# Surrogate-model predictions for possibly hypothetical materials (not simulated directly)

## MgSO4 (C222), at 300 K
ML-r2SCAN results
lattice thermal conductivity at a crystallite size of 100 nm: 3.1 W/m·K

## Co3VO (Pm-3m, #221)
ML-r2SCAN results
cohesive energy E_c: 4.7 eV atom⁻¹

## MgNb2Si2 (Fmmm, #69)
ML-r2SCAN results
optical reflectivity R at 550 nm: 50 %

## Rb2FeErO4 (I-4, #82)
ML-r2SCAN+U results
remark: 4f moments left out
magnetic polarization J: 0.00 T